Neural-network predictions for real and hypothetical materials (not calculations).

ML-r2SCAN gives Sr2La10Ta9W in No. 99 a mean atomic volume of 30 Å³ per atom.

ML-r²SCAN and r²SCAN+rVV10 gives WRe2Se2O4 in No. 156 a frequency of the highest polar LO mode of 813 cm^-1.

ML-r2SCAN gives In4Ni19Se24S16 in No. 148 a colour parameter L* of 73.

ML-r2SCAN predicts that V9ZnGa2B6 in P63/mmc has a largest principal value of ω_p of 2.7 eV.

ML-r2SCAN predicts that Pd6PtCo in No. 123 has a R(633 nm) of 72 %.

ML-r2SCAN gives Cu2CdSnTe4 in No. 121 (temperature: 300 K) a lattice thermal conductivity of 5 W/(m K).

ML-r2SCAN gives Mg3Au2IrTi3 in No. 189 a smallest intraband plasma frequency of 2.0 eV.

ML-r²SCAN+rVV10 predicts that RaSrCaZnSb2O in Cm (at 300 K) has a Λ_median of heat-carrying phonons of 26 nm.

ML-r2SCAN predicts that the neutral Ru vacancy (V_Ru) in Ru3Ge in No. 194 (Ru-rich) has an unrelaxed formation energy E_f of 1.0 eV.

ML-r2SCAN gives Sm2B2Sc in P4/mbm a C44 of 60 GPa.

ML-r2SCAN gives Sc5V9Sb23As2 in No. 1 a C11 of 145 GPa.

ML-r2SCAN gives Y2Zn6CoCuRh in Cm a R(650 nm) of 63 %.

ML-r2SCAN gives BaNp2N4 in No. 227 a C_abs/V of a small sphere in water (400–700 nm) of 8.0 μm²/μm³.

ML-DD-r²SCANH with spin-orbit coupling gives Cs4Ba3U4AgSe15 in No. 4 a DD-r2SCANH minimum direct gap minus fundamental gap of 0.03 eV.

ML-r²SCAN+rVV10 shifted to the HSE06 gap predicts that NiSi3P4 in No. 121 has a direct-transition absorption coefficient α(589 nm) of 17 per μm.

ML-r²SCAN+rVV10 shifted to the HSE06 gap predicts that C4I5N3 in C2/c has a theoretical maximum power conversion efficiency of a 0.5 μm thick solar cell from direct absorption of 3 %.